Surrogate-model predictions for possibly hypothetical materials

## Al(001) deposited on wurtzite-type BeO(10−10)
ML-r²SCAN+rVV10 with HSE06 band edges results
electron Schottky barrier: 4.64 eV

## In(101) deposited on scheelite-type BaWO<sub>4</sub>(101)
ML-r²SCAN+rVV10 with HSE06 band edges results
electron Schottky barrier: 2.24 eV

## Cd(0001) on Sr2TiO4(001) (K2NiF4 structure)
ML-r²SCAN+rVV10 with HSE06 band edges results
electron Schottky barrier: 0.87 eV

## Cu(111) deposited on fluorite-type CdF<sub>2</sub>(110)
ML-r²SCAN+rVV10 with HSE06 band edges results
electron Schottky barrier: 0.92 eV

## W(110) deposited on thortveitite-type Sc<sub>2</sub>Si<sub>2</sub>O<sub>7</sub>(110)
ML-r²SCAN+rVV10 with HSE06 band edges results
electron Schottky barrier: 1.74 eV

## Rh(111) on Ta3N5(011) (pseudobrookite structure)
ML-r²SCAN+rVV10 with HSE06 band edges results
electron Schottky barrier: 0.47 eV

## CoAl(110) deposited on monazite-type LaPO<sub>4</sub>(001)
ML-r²SCAN+rVV10 with HSE06 band edges results
electron Schottky barrier: 3.15 eV

## Ta(110) on Y2SiO5(001) (X2 oxyorthosilicate structure)
ML-r²SCAN+rVV10 with HSE06 band edges results
electron Schottky barrier: 2.47 eV

## V(110) deposited on wurtzite-type GaN(11−20)
ML-r²SCAN+rVV10 with HSE06 band edges results
electron Schottky barrier: 0.85 eV

## Pt(111) deposited on olivine-type Mg<sub>2</sub>SiO<sub>4</sub>(100)
ML-r²SCAN+rVV10 with HSE06 band edges results
electron Schottky barrier: 4.32 eV

## Pb(111) deposited on GeO<sub>2</sub>(100) (rutile type)
ML-r²SCAN+rVV10 with HSE06 band edges results
electron Schottky barrier: -0.32 eV

## Ag(001) on Nb2O5(100) (B-type pentoxide structure)
ML-r²SCAN+rVV10 with HSE06 band edges results
electron Schottky barrier: 0.27 eV

## Ir(001) deposited on rock salt-type NaCl(001)
ML-r²SCAN+rVV10 with HSE06 band edges results
electron Schottky barrier: 3.17 eV

## CuPd(110) deposited on orthorhombic perovskite-type YAlO<sub>3</sub>(010)
ML-r²SCAN+rVV10 with HSE06 band edges results
electron Schottky barrier: 4.40 eV

## Al3Sc(111) on ZrO2(110) (polar orthorhombic hafnia structure)
ML-r²SCAN+rVV10 with HSE06 band edges results
electron Schottky barrier: 1.42 eV

## K(110) deposited on Ga<sub>2</sub>O<sub>3</sub>(010) (β-gallia type)
ML-r²SCAN+rVV10 with HSE06 band edges results
electron Schottky barrier: 0.51 eV